| Compound | Symmetry | System | Functional | Remark | Ionization energy [eV] |
|---|---|---|---|---|---|
| (011)-oriented SnCs<sub>2</sub>F<sub>4</sub> surface | Pnma | from the bulk band edges | ML-r²SCAN | - | 4.87 |
| (010)-oriented Sm(NH<sub>2</sub>SO<sub>3</sub>)<sub>3</sub>·2H<sub>2</sub>O surface | P-1 | from the bulk band edges | ML-HSE | 4f levels left out | 8.29 |
| (10-10)-oriented GaZnLa<sub>3</sub>S<sub>7</sub> surface | P6<sub>3</sub> | from the bulk band edges | ML-r²SCAN | - | 5.76 |
| (100)-oriented In<sub>2</sub>CuO<sub>4</sub> surface | Imma | from the bulk band edges | ML-HSE | - | 6.78 |
| rubidium lithium silicide Rb3LiSi4 | #62 | (201) surface, from the bulk band edges | ML-r²SCAN | - | 2.64 |
| (010)-oriented AlInSe<sub>3</sub> surface | Cmc2<sub>1</sub> | from the bulk band edges | ML-HSE | - | 6.62 |
| RaTb2Te2Se2 | P2/m | (10-1) surface, from the bulk band edges | ML-r²SCAN+rVV10 | 4f levels left out | 4.90 |
| (010)-oriented TiCuF<sub>6</sub> surface | P-1 | from the bulk band edges | ML-r²SCAN | - | 8.23 |
| (110)-oriented PtSn<sub>3</sub>Rb<sub>8</sub>Br<sub>9</sub>Cl<sub>9</sub> surface | Fm-3m | from the bulk band edges | ML-r²SCAN+rVV10 | - | 5.26 |
| (011)-oriented C<sub>10</sub>H<sub>10</sub>S<sub>8</sub> surface | P-1 | from the bulk band edges | ML-HSE | - | 5.34 |
| (100)-oriented Na<sub>4</sub>Si<sub>2</sub>S<sub>5</sub> surface | P-1 | from the bulk band edges | ML-HSE | - | 5.39 |
| (111)-oriented SrCa<sub>5</sub>O<sub>6</sub> surface | C2/m | from the bulk band edges | ML-r²SCAN+U | - | 4.20 |
| SrMgSi | Pnma | (001) surface, from the bulk band edges | ML-HSE | - | 2.17 |
| (221)-oriented NiLaB<sub>3</sub>O<sub>7</sub> surface | Cmme | from the bulk band edges | ML-HSE | - | 7.56 |
| (001)-oriented FeS surface | Cmme | from the bulk band edges | ML-r²SCAN+rVV10 | - | 5.28 |
| Ag2MgGeTe4 | Pmn21 | (110) surface, from the bulk band edges | ML-HSE | - | 5.41 |
| KRb18Sb6As2Au5 | P-1, #2 | (110) face, from the bulk band edges | ML-r²SCAN | - | 2.12 |
| Mn2Cu(SO4)2(TeO3)2 | P-1 | (010) surface, from the bulk band edges | ML-r²SCAN | - | 7.56 |
| (100)-oriented MgSrP<sub>3</sub>O<sub>2</sub>N<sub>5</sub> surface | P2<sub>1</sub>/c | from the bulk band edges | ML-HSE | - | 4.84 |
| (101)-oriented SnAl<sub>2</sub>S surface | I-42d | from the bulk band edges | ML-r²SCAN | - | 4.96 |
| (001)-oriented Sr<sub>2</sub>CuNb<sub>2</sub>O<sub>8</sub> surface | C2/m | from the bulk band edges | ML-HSE | - | 6.98 |
| (1-10)-oriented Na<sub>2</sub>TaO<sub>9</sub>P<sub>2</sub> surface | P-1 | from the bulk band edges | ML-r²SCAN+U | - | 7.70 |
| (10-2)-oriented C<sub>12</sub>H<sub>28</sub>N<sub>12</sub>O<sub>2</sub> surface | P-1 | from the bulk band edges | ML-r²SCAN | - | 5.68 |
| (01-12)-oriented Y<sub>6</sub>BaF<sub>12</sub> surface | R-3m | from the bulk band edges | ML-HSE | - | 3.21 |
| (100)-oriented ZrBaO<sub>3</sub> surface | Pnma | from the bulk band edges | ML-r²SCAN+rVV10 | - | 6.38 |
| Rb3KTe2 | P-4m2 | (112) surface, from the bulk band edges | ML-HSE | - | 3.88 |
| (11-20)-oriented Mn<sub>9</sub>Co<sub>4</sub>O<sub>26</sub> surface | P3c1 | from the bulk band edges | ML-r²SCAN | - | 7.15 |
| (150)-oriented Zn<sub>2</sub>SiS<sub>4</sub> surface | C222<sub>1</sub> | from the bulk band edges | ML-r²SCAN+rVV10 | - | 6.82 |
| (0001)-oriented GaCdIO<sub>6</sub> surface | P-31c | from the bulk band edges | ML-r²SCAN | - | 7.26 |
| (112)-oriented FeSr<sub>2</sub>SbO<sub>5</sub> surface | Pnma | from the bulk band edges | ML-HSE | - | 5.47 |
| TeS2 | C2/m | (11-1) surface, from the bulk band edges | ML-r²SCAN+rVV10 | - | 5.41 |
| CuFeS2 | P-4m2 | (112) surface, from the bulk band edges | ML-HSE | - | 6.49 |